Estimates, from a fitted model

Columns: ML-estimated elastic constant C11 [GPa]; ML-estimated total thermal conductivity [W/(m K)]
MnCoMo (Fm-3m) = 270 16.1
MoAs = 280 31.9
Sr<sub>7</sub>Cu<sub>3</sub>F<sub>20</sub> = 110 2.09
Mn2.43Fe0.47Ca0.12Al1.98Ge0.6Si2.4O12 = 290 3.59
Rb<sub>6</sub>AgPt<sub>3</sub>ICl<sub>18</sub> = 25 0.52
Al<sub>0.64</sub>P<sub>0.16</sub>Co<sub>6.32</sub>W<sub>0.88</sub> = 290 12.7
NbTiNi = 240 11.6
LaRu<sub>4</sub>Si = 230 9.9